The numbers that follow are not calculations or measurements: all are machine-learned estimates of what the specified method would give. Some random noise has been added.

According to ML-r2SCAN, the minimum segregation energy (interface minus semiconductor interior, at the most favourable site) for Ti at an interstitial site located at the Si(111)/LaOs2 boundary (remark: an idealized interface) equals about -1.9 eV.
As for the LaSe (relaxed from COD 1539378)/Si(111) interface with one C atom in place of a host Si atom (remark: an idealized interface), the segregation energy (negative when the best interface site is more stable than a site inside the semiconductor) with ML-r2SCAN comes out at -0.1 eV.
For a system consisting of an interface between CoSi (FeSi type) and Ge(111) containing a substitutional Zn atom (remark: an idealized interface), the ML-r2SCAN segregation energy (final minus initial energy as the dopant leaves the semiconductor interior for the best interface site) is about -0.9 eV.
Estimated dopant segregation energy (best interface site relative to the semiconductor interior, negative if the interface is preferred) for the Fe interstitial at the plane of contact between PtGe2 and Si(001) (remark: an idealized interface) (ML-r2SCAN): about -2.0 eV.
For interstitial Mn at the buried interface of WGe2-covered Si(001) (remark: an idealized interface), the ML-r2SCAN dopant segregation energy is -1.8 eV.
